Surrogate-model predictions

compound & symmetry & case & method & remark & result \\
\hline
zinc-blende GaSb & F-43m & C on Ga's site next to Sr on Ga's site & ML-estimated HSE06 hybrid DFT & - & binding energy E$_{b}$ (> 0 is attractive) for $\mathrm{C_{Ga}}^{+}$ + $\mathrm{Sr_{Ga}}^{-}$ → ($\mathrm{C_{Ga}}$–$\mathrm{Sr_{Ga}}$)$^{0}$ 0.72 eV \\
zinc-blende aluminum arsenide & - & vacancy-mediated N diffusion on the As sublattice, charge state +1 & surrogate r2SCAN meta-GGA & - & migration barrier 2.68 eV \\
diamond cubic silicon & - & Na interstitial defect next to S on a lattice site & estimated HSE06 hybrid DFT & - & binding energy E$_{b}$ (> 0 is attractive) for E$_{F}$ = E$_{v}$ + E$_{g}$/2 0.35 eV \\
diamond-cubic carbon & - & vacancy-mediated Be diffusion on the C sublattice, charge state -2 & surrogate HSE06 hybrid DFT & - & migration barrier 4.97 eV \\
alpha-alumina & R-3c & Al vacancy defect next to B substituting for Al & surrogate HSE06 hybrid DFT & - & binding energy E$_{b}$ (> 0 is attractive) for $\mathrm{B_{Al}}^{+}$ + $\mathrm{Vac_{Al}}^{2+}$ → ($\mathrm{B_{Al}}$–$\mathrm{Vac_{Al}}$)$^{3+}$ 0.38 eV \\
2H-aluminum nitride & - & O interstitial defect next to Ge substituting for Al & ML-HSE06 hybrid DFT & - & binding energy E$_{b}$ (> 0 is attractive) for $\mathrm{Ge_{Al}}^{-}$ + $\mathrm{O_{i}}^{2-}$ → ($\mathrm{Ge_{Al}}$–$\mathrm{O_{i}}$)$^{3-}$ -0.11 eV \\
HZO (HfZrO$_{4}$) & Pc & Ca substituting for Hf next to Ca substituting for Hf, ordered mixed crystal & ML-predicted HSE06 hybrid DFT & - & binding energy E$_{b}$ (> 0 is attractive) for $\mathrm{Ca_{Hf}}^{0}$ + $\mathrm{Ca_{Hf}}^{0}$ → ($\mathrm{Ca_{Hf}}$–$\mathrm{Ca_{Hf}}$)$^{0}$ 0.7 eV \\
wurtzite gallium nitride & - & Y substituting for Ga next to Br substituting for N & ML-predicted HSE06 hybrid DFT & - & binding energy E$_{b}$ (> 0 is attractive) for n-type limit, E$_{F}$ = E$_{c}$ 0.09 eV \\
zirconium silicate (ZrSiO$_{4}$) & I4$_{1}$/amd & Be interstitial defect next to Fe substituting for Zr & surrogate HSE06 hybrid DFT & shallow levels aren't counted & charge-state transition level (+/2+) referenced to the VBM 0.45 eV \\
beta-Ga2O3 & C2/m & F on O's site next to Re on Ga's site & estimated HSE06 hybrid DFT & - & binding energy E$_{b}$ (> 0 is attractive) for neutral defects 0.03 eV \\
hexagonal boron nitride & - & Fe interstitial defect next to a N vacancy defect & surrogate HSE06 hybrid DFT & shallow levels aren't counted & charge-state transition level (+/2+) referenced to the VBM 0.81 eV \\
zinc-blende InP & F-43m & Si on P's site next to Sr on In's site & ML-HSE06 hybrid DFT & shallow levels aren't counted & charge-state transition level (0/+) referenced to the VBM 0.1 eV \\
4H-silicon carbide & - & Sc substituting for Si next to Bi substituting for Si & estimated HSE06 hybrid DFT & shallow levels aren't counted & charge-state transition level (2−/0) under the CBM 0.37 eV \\
zinc-blende gallium arsenide & F-43m & W substituting for Ga next to Te substituting for As & ML-HSE06 hybrid DFT & shallow levels aren't counted & charge-state transition level (0/+) referenced to the VBM 0.89 eV \\
rhombohedral lanthanum aluminate & R-3c & Si substituting for Al next to P substituting for Al & surrogate HSE06 hybrid DFT & - & binding energy E$_{b}$ (> 0 is attractive) for $\mathrm{P_{Al}}^{-}$ + $\mathrm{Si_{Al}}^{+}$ + e⁻ → ($\mathrm{P_{Al}}$–$\mathrm{Si_{Al}}$)$^{-}$ 0.25 eV \\
anatase titanium dioxide & I4$_{1}$/amd & Ti vacancy defect next to Si substituting for O & ML-HSE06 hybrid DFT & shallow levels aren't counted & charge-state transition level (0/2+) referenced to the VBM 2.83 eV \\
cubic Y2O3 & Ia-3 & Sb on Y's site next to interstitial H & ML-estimated HSE06 hybrid DFT & - & binding energy E$_{b}$ (> 0 is attractive) for neutral defects 2.02 eV \\
WSe2 & P63/mmc & Pd migration by the interstitial mechanism, bulk 2H, charge +2 & estimated HSE06 hybrid DFT & - & migration barrier 1.16 eV \\
alpha-quartz SiO2 & P3221 & vacancy of O next to interstitial C & ML-predicted HSE06 hybrid DFT & shallow levels aren't counted & charge-state transition level (0/+) referenced to the VBM 3.41 eV \\
wurtzite beryllium oxide & - & Sc substituting for Be next to Li substituting for Be & ML-predicted HSE06 hybrid DFT & shallow levels aren't counted & charge-state transition level (2−/0) under the CBM 1.2 eV \\
bixbyite indium oxide & - & Cd hopping between interstitial positions, charge state +2 & estimated r2SCAN meta-GGA & - & migration barrier 0.82 eV \\
HfO2 & Pca21 & Se on O's site next to Y on Hf's site & ML-HSE06 hybrid DFT & - & binding energy E$_{b}$ (> 0 is attractive) for $\mathrm{Se_{O}}^{-}$ + $\mathrm{Y_{Hf}}^{-}$ → ($\mathrm{Se_{O}}$–$\mathrm{Y_{Hf}}$)$^{2-}$ 0.06 eV \\
cubic scandium oxide & - & Si substituting for O next to Na substituting for Sc & ML-HSE06 hybrid DFT & - & binding energy E$_{b}$ (> 0 is attractive) for $\mathrm{Na_{Sc}}^{2-}$ + $\mathrm{Si_{O}}^{2+}$ → ($\mathrm{Na_{Sc}}$–$\mathrm{Si_{O}}$)$^{0}$ 2 eV \\
periclase (magnesium oxide) & - & O interstitial next to a Fe interstitial defect & estimated HSE06 hybrid DFT & shallow levels aren't counted & charge-state transition level (+/2+) referenced to the VBM 2.7 eV \\
rutile tin dioxide & - & vacancy-mediated Cu diffusion on the Sn sublattice, charge state -6 & surrogate r2SCAN meta-GGA & - & migration barrier 1.85 eV \\
argutite (germanium dioxide) & - & Si substituting for Ge next to Cl substituting for O & ML-HSE06 hybrid DFT & - & binding energy E$_{b}$ (> 0 is attractive) for p-type limit, E$_{F}$ = E$_{v}$ -0.03 eV \\
diamond-cubic germanium & - & vacancy-mediated Br diffusion on the Ge sublattice, charge state -1 & surrogate HSE06 hybrid DFT & - & migration barrier 1.35 eV \\
m-zirconia & - & Mo substituting for Zr next to As substituting for O & surrogate HSE06 hybrid DFT & - & binding energy E$_{b}$ (> 0 is attractive) for $\mathrm{As_{O}}^{-}$ + $\mathrm{Mo_{Zr}}^{2+}$ → ($\mathrm{As_{O}}$–$\mathrm{Mo_{Zr}}$)$^{+}$ 1.48 eV \\
beta-Si3N4 & P63/m & As on N's site next to Sr on Si's site & ML-HSE06 hybrid DFT & shallow levels aren't counted & charge-state transition level (2−/−) referenced to the VBM 3.23 eV \\
rock-salt zirconium nitride & - & vacancy-mediated Ge diffusion on the N sublattice & ML-estimated r2SCAN meta-GGA & - & migration barrier 3.9 eV \\
IGZO (InGaZnO$_{4}$) & P2/m & Zr substituting for Ga next to N substituting for O, ordered mixed crystal & ML-estimated HSE06 hybrid DFT & shallow levels aren't counted & charge-state transition level (+/5+) under the CBM 2.34 eV \\